{"compound": "ErP", "space_group": "Pnma", "system": "P and Er on each other's sites, charge: 0", "method": "ML-r2SCAN", "E_f (close antisite pair) [eV]": 8.39}
{"compound": "Ag2HgS2", "space_group": "P21/c", "system": "Hg and Ag on each other's sites, charge: 0", "method": "ML-r²SCAN+rVV10", "E_f (close antisite pair) [eV]": 0.61}
{"compound": "NbAu₇", "space_group": "Fm-3m", "system": "interchange of one Au atom and one Nb atom, charge: 0", "method": "ML-r2SCAN", "E_f (close antisite pair) [eV]": 0.54}
{"compound": "Ca₇Sn₃O₂", "space_group": "Cmmm", "system": "interchange of one Sn atom and one Ca atom, charge: 0", "method": "ML-r2SCAN", "E_f (close antisite pair) [eV]": 4.22}
{"compound": "Ag2HgSnTe4", "space_group": "I-42m", "system": "Ag and Hg on each other's sites, charge: 0", "method": "ML-r²SCAN+rVV10", "E_f (close antisite pair) [eV]": 0.07}
{"compound": "ZnAl4O7", "space_group": "C2/c", "system": "Al and Zn on each other's sites, charge: 0", "method": "ML-r2SCAN", "E_f (close antisite pair) [eV]": 0.74}
{"compound": "YNi₂P₂", "space_group": "P4/nmm", "system": "interchange of one Y atom and one P atom, charge: 0", "method": "ML-r2SCAN", "E_f (close antisite pair) [eV]": 5.06}
{"compound": "Ge₃IrO₈", "space_group": "Immm", "system": "interchange of one Ir atom and one Ge atom, charge: 0", "method": "ML-r2SCAN", "E_f (close antisite pair) [eV]": -0.14}